ML-DFT-r2SCAN gives a-B0.66N0.34 (ρ = 2.359 g/cm³) (remark: a learned potential made the glass) a static dielectric constant of 9.9.